## WIr4Ni4Co3 in P42/mnm
ML-r2SCAN results
real dielectric function ε1(633 nm): -11.4

## TaCaS3 in P63/mmc
ML-r2SCAN results
real dielectric function ε1(633 nm): 7.2

## Tb6AsO5 in C2/m
ML-r2SCAN results
real dielectric function ε1(633 nm): -8.5

## AlPd2Mg8 in C2/m
ML-r2SCAN results
real dielectric function ε1(633 nm): -24.0

## SrY4Ag4GeIr in Cmmm
ML-r2SCAN results
real dielectric function ε1(633 nm): -1.6

## CaYRhGe2 in P-1
ML-r2SCAN results
real dielectric function ε1(633 nm): 4.1

## PdRu2Ti3 in P4/mmm
ML-r2SCAN results
real dielectric function ε1(633 nm): 9.8

## Au6VPt in Pm-3
ML-r2SCAN results
real dielectric function ε1(633 nm): -6.0

## LiGaPt2 in P21/m
ML-r2SCAN results
real dielectric function ε1(633 nm): -4.9

## In3ZnNi2Y3 in P-62m
ML-r2SCAN results
real dielectric function ε1(633 nm): -1.1

## Li6GaCu6Ge2Pb in P4/mmm
ML-r2SCAN results
real dielectric function ε1(633 nm): -8.3

## Pd3Co4In in I4/mmm
ML-r2SCAN results
real dielectric function ε1(633 nm): -10.3

## La2YGe2 in P4/nmm
ML-r2SCAN results
real dielectric function ε1(633 nm): 6.3

## Ba6Mg2Si5B3Pd21 in R-3m
ML-r2SCAN results
real dielectric function ε1(633 nm): -0.1

## Y10Sc9As22Pd3 in R3
ML-r2SCAN results
real dielectric function ε1(633 nm): 8.1

## YZnNi6PdPt2 in F-43m
ML-r2SCAN results
real dielectric function ε1(633 nm): -6.6